Rough figures, taken from calculations and perturbed at random.

In approximate r2SCAN (VASP, relaxed), the segregation energy relative to the bulk associated with B for Si in plane 3 (site 1, with 4 Si as neighbours) at a contact of amorphous Ti0.33Si0.67 on Si, sample 4 is -0.6 eV.
The table lists the approximate r²SCAN migration barrier in the (1 0 0) plane for Br_i migration in monoclinic hafnium dioxide (1- charge state) (remark: The r2SCAN search in 240 sites also met a path whose top is at only about 1.2 eV) as 1.8 eV.
Here the solute partitioning energy from silicon into Si0.5Ge0.5 for the Si0.5Ge0.5/Si(110) heterostructure with an interfacial Ge or Si atom replaced by N (1.19 × 10¹⁴ atoms per square centimeter) (remark: another sort of site lies lower; the alloy is an ordered stand-in) is given by approximate r²SCAN as -0.03 eV.
Checked the approximate HSE06+SOC Ev(InAs) - Ev(InAs0.4375P0.5625) for the InAs–InAs1−xPx (x = 0.5625) heterointerface on InAs0.4375P0.5625(110) and got about 0.3 eV.
Checked the approximate r²SCAN E(2-/3-) - E_VBM for a vacancy on the Al sublattice (V_Al) in AlAs (aluminum arsenide) (remark: v_Al can rearrange into a lower defect) and got about 1.84 eV.
For a pair made of a substitutional Ca impurity at the Ga site and a substitutional As impurity at the N site (Ca_Ga–As_N) in GaN (gallium(III) nitride) (remark: As_N–Ca_Ga can rearrange into a lower defect), we find the approximate HSE E(2+/1+) - E_VBM to be 0.15 eV.
The approximate HSE prediction for the E_CBM - E(0/2-) of the divacancy (V_Ge–V_Ge) in Ge (germanium) (remark: v_Ge–v_Ge(0) may not be converged) is about 0.61 eV.
With approximate HSE, the E_CBM - E(0/1-) for a pair made of a vacancy on the Ga sublattice and a substitutional Mg impurity at the Ga site (V_Ga–Mg_Ga) in GaP (gallium(III) phosphide) (remark: Mg_Ga–v_Ga(0) can rearrange into a lower defect; Mg_Ga–v_Ga(-1) can rearrange into a lower defect; Mg_Ga–v_Ga can rearrange into a lower defect) is 1.64 eV.
As for a pair made of a vacancy on the O sublattice and a substitutional P impurity at the Ge site (V_O–P_Ge) in α-quartz germanium oxide (P3121) (remark: P_Ge–v_O(+3) has rearranged away from the named sites; P_Ge–v_O(+3) may not be converged), the E(3+/1+) - E_VBM with approximate HSE comes out at 2.56 eV.
With exchange and correlation described by approximate r²SCAN, the dopant segregation energy (interface minus Si bulk) for the Si0.75Ge0.25/Si(110) heterostructure with an interfacial Ge or Si atom replaced by Zn (1.19 × 10¹⁴ atoms per square centimeter) (remark: the alloy is an ordered stand-in) is about -0.21 eV.
Approximate HSE | interstitial O next to interstitial O in α-Al2O3 (R-3c) | E(0/2-) - E_VBM | 3.92 eV
The electron barrier height shift for Ga for Si in plane 4 (site 1, with 4 Si as neighbours) at a contact of amorphous Ti0.33Si0.67 on Si, sample 1, according to approximate r2SCAN (VASP, unrelaxed), is about 0.59 eV.
The predicted vacancy formation energy for Pd migration by the vacancy mechanism in Nb (Im-3m, bcc, on Nb's site, paired with a vacancy of Nb), using approximate r²SCAN, is about 3.3 eV.
The table lists the approximate r2SCAN+rVV10 with HSE06 band edges Ec(GeO2) - Ec(Ba2In2O5) for P42/mnm GeO2(110) on Ima2 Ba2In2O5(100) as about -1.23 eV.
Within approximate r2SCAN+rVV10 with HSE06 band edges, the Ec(MoSi2N4) - Ec(PtSe2) for a bilayer with MoSi2N4 on top of PtSe2 comes to 1.2 eV.
For a system consisting of W with Zr in solid solution (650 K), the approximate r²SCAN ΔE_seg (deepest site) is about -1.29 eV.
As for diffusion of the N_O-V_O complex in θ-aluminium oxide (1+ charge state), the energy of the highest saddle point for an impurity jump with approximate r²SCAN comes out at 2.08 eV.
